| formula | space group | method | electron-phonon resistivity at 300 K [uOhm cm] |
|---|---|---|---|
| YMg4Ag2 | Cmmm | ML-r²SCAN | 11 |